Estimates from a network trained on simulations (not simulated directly):

Ba5Ga2Bi6 (Pbam) / ML-r2SCAN+rVV10 / predicted energy band gap 0.00 eV
triclinic MgWF8 (No. 2) / ML-r2SCAN+rVV10 / predicted energy band gap 4.31 eV
cubic Ac4AlAg3 (No. 221) / ML-r2SCAN+rVV10 / predicted energy band gap 0.00 eV
LaIr2Al3 (Cmcm) / ML-DFT (r2SCAN) / predicted energy band gap 0.00 eV